Predictions of a model fitted to DFT for materials that may not exist (not simulated directly).

Within ML-r²SCAN, Au$_{2}$Sn$_{10}$Zn$_{3}$Ti$_{3}$O$_{2}$ in P3m1, #156 is found to have a plasma frequency of 3.44 eV.
amorphous Nb0.7Ta0.3O2.5 on SiGe3 was studied in ML-r²SCAN with hybrid band edges (remark: a learned potential made the glass; this method failed a lab check), where its conduction band offset (barrier for electrons) equals 0.72 eV.
non-crystalline SiTeSe (atomic ratio Si:Te:Se = 25:27:48) was studied in ML-r²SCAN+D3 (remark: a learned potential made the glass), where its energy of formation (E$_{form}$) equals -0.20 eV per atom.
the In$_{0.75}$Al$_{0.25}$P$_{0.9375}$Sb$_{0.0625}$–InAlP (In fraction 0.8125) heterointerface, pseudomorphic on InP(001) was studied in ML-HSE06 with spin–orbit coupling (remark: this method failed a lab check), where its electron barrier from In$_{0.75}$Al$_{0.25}$P$_{0.9375}$Sb$_{0.0625}$ into In$_{0.8125}$Al$_{0.1875}$P equals -0.02 eV.
Within ML-r²SCAN, non-crystalline Al–B–Si–Ti–O (29.2 at.% Al, 4.3 at.% B, 3.1 at.% Si, 2.3 at.% Ti and 61.1 at.% O) (remark: a learned potential made the glass) is found to have a DC dielectric constant of 8.1.
C2H6O6S2Zn in P212121 was studied in ML-HSE, where its predicted E$_{g}$ equals 6.46 eV.
A dilute Si solute in Ti in P6$_{3}$/mmc, #194 was studied in ML-r²SCAN, where its solution energy relative to the elemental solute equals -1.37 eV.
Within ML-HSE, V$_{12}$Rb$_{5}$S$_{32}$ in I4$_{1}$, #80 is found to have a predicted E$_{g}$ of 0.42 eV.
Within ML-r²SCAN+rVV10, the (001) surface of Sr3BAsS7 in Pnma (from the bulk band edges) is found to have an ionisation energy of 6.13 eV.
the TiCdN$_{2}$(100) surface in Pna2$_{1}$, #33 was studied in ML-r²SCAN+rVV10, where its ionisation energy equals 4.44 eV.
Within ML-r²SCAN, Mg$_{4}$Zn$_{5}$Si$_{6}$ in Immm, #71 is found to have a predicted E$_{g}$ of 0.00 eV.
Within an ML model of a dielectric-dependent hybrid with spin–orbit coupling, the PbTiO$_{3}$–BiInO$_{3}$ heterointerface, pseudomorphic on Sr$_{0.5}$Ca$_{0.5}$HfO$_{3}$(001) (remark: this method failed a lab check) is found to have a hole barrier from PbTiO$_{3}$ into BiInO$_{3}$ of 0.28 eV.
the Cd$_{2}$PoS(101) surface in I-42d, #122 was studied in ML-r²SCAN, where its ionisation energy equals 5.43 eV.
Ra and Lu on each other's sites in Lu$_{2}$RaO$_{4}$ in Pnma, #62 (charge: 0) was studied in ML-r²SCAN, where its E$_{f}$ (close antisite pair) equals 2.76 eV.
Within ML-r²SCAN+rVV10, P63/mmc Ru(0001) on R-3m CdCl2(0001) (remark: this method failed a lab check) is found to have a work of separation W$_{sep}$ of 0.52 J/m2.
RhRuB$_{2}$O$_{6}$ in R-3, #148 was studied in ML-r²SCAN, where its hole effective mass equals 4.0 m0.
Within ML-r²SCAN+rVV10, Pb$_{2}$PoTe in R-3m, #166 is found to have a shear modulus of 25.8 GPa.
CrH2Cl2 in Cccm was studied in ML-r²SCAN+U+rVV10, where its m$_{e}$* equals 8.8 m0.
Within ML-r²SCAN, a dilute Mn solute in face-centered cubic Pt is found to have a solution energy relative to the elemental solute of -2.15 eV.
Within ML-r²SCAN, TaLi$_{3}$O$_{4}$ in P2/c, #13 is found to have a Tr(κ$_{L}$)/3 of the isotopically pure material at 300 K (BTE, r2SCAN functional) of 3.3 W/(m·K).
Within ML-r²SCAN, Sn$_{4}$SbTe$_{3}$ in C2/m, #12 is found to have a shear modulus of 21.6 GPa.
Within ML-HSE06 with spin–orbit coupling, In0.75Ga0.25As/Al0.9375Ga0.0625As on GaAs(001) (remark: this method failed a lab check) is found to have a hole barrier from In$_{0.75}$Ga$_{0.25}$As into Al$_{0.9375}$Ga$_{0.0625}$As of 0.78 eV.
Within ML-r²SCAN, Mg$_{3}$CoSi$_{8}$Ni$_{2}$ in F-43m, #216 is found to have a resistivity ρ at 300 K of 18.4 micro-ohm cm.
Within ML-r²SCAN, non-crystalline P–Ti–O (24.6 at.% P, 4.7 at.% Ti and 70.8 at.% O) (remark: a learned potential made the glass) is found to have a DC dielectric constant of 7.35.